Estimates, from a fitted model

For each compound: ML-estimated highest phonon frequency ω_max [cm⁻¹]; ML-estimated room-temperature thermal conductivity [W m⁻¹ K⁻¹]; ML-estimated bulk modulus B [gigapascals]
TaIrO4: 834, 11.3, 261
CsCuF3: 518, 1.28, 30.2
Hg3Se2F2: 331, 0.475, 40.3
V4FeGePS12: 541, 2.11, 53
Ge0.53Sn0.47: 246, 15.2, 60
K2CdTe2O6: 714, 1.11, 38.7
CdO6: 1301, 1.76, 25.7
YSiSe3: 526, 2.15, 36.5